Crystal & Space group & Theory & Reflectivity (633 nm) [%] \\
\hline
Sr2AuGaIn & P21/m & ML-r2SCAN+rVV10 & 54.8 \\
cubic Al1 Pd6 Y1 & Pm-3 & ML-r²SCAN & 53.3 \\